Estimates, from a fitted model

For each compound: ML-estimated Young modulus [gigapascals]; ML-estimated thermal conductivity λ [W/(m K)]; ML-estimated volume per atom V₀ [Å³]; ML-estimated H_V [gigapascals]; ML-estimated volume modulus [gigapascals]
Nb$_{0.486}$Ta$_{0.054}$Fe$_{0.37}$I$_{0.09}$: 184 5.4 16.14 9.0 160
Pt(FeB)2: 237 13.5 9.88 10.2 240
Nb$_{3.6}$Ge$_{0.4}$: 176 11.0 17.77 6.3 180
Si$_{0.82}$Mn$_{0.18}$: 275 10.6 13.60 11.3 140
AlB: 209 179 10.41 8.5 140
Zr$_{0.94}$Y$_{0.06}$O$_{1.926}$: 222 4.26 11.53 11.8 190
Cr$_{0.08}$Mo$_{1.92}$C: 365 20.2 12.18 13.7 310
In2Ru: 160 4.33 18.75 3.84 130
MoCoTiTaHfC$_{5}$: 397 14.8 10.61 16.6 270
CeZrW$_{0.75}$Mo$_{0.25}$C$_{3}$: 280 7.3 13.56 15.8 190
SAg$_{0.01}$Au$_{0.99}$Sb: 43.5 1.05 23.7 1.95 38
Ta$_{0.33}$Fe$_{0.066}$Ti$_{0.154}$In$_{0.45}$ (#194): 169 5.9 18.84 5.1 130
Sr2P2SO10 (P-1): 79 1.83 12.73 3.16 71
CaCu3Sn4O12: 233 4.39 10.98 11.9 200
Ir$_{2}$Ce$_{2}$C$_{3}$: 143 4.19 15.65 8.8 160
O$_{23}$Sn$_{7}$Sr$_{9}$: 205 2.94 13.63 8.6 160
Nb$_{0.31}$Ta$_{0.69}$C$_{0.87}$: 474 34.7 11.38 15.1 320
Os$_{2}$Ni: 439 54 13.05 5.3 320
Fe$_{0.67}$In$_{0.33}$: 131 17.8 14.51 3.44 110
Cu0.58Au0.42: 105 181 14.09 2.61 160
tantalum dinitride: 506 29.2 9.78 27.7 350
Ti$_{0.5}$Ta$_{0.5}$C: 524 41.7 10.63 28.8 290
AlBeSi: 134 60 14.39 7.4 90
Al$_{2}$Er$_{2}$CaO$_{7}$: 266 2.99 10.81 12.8 190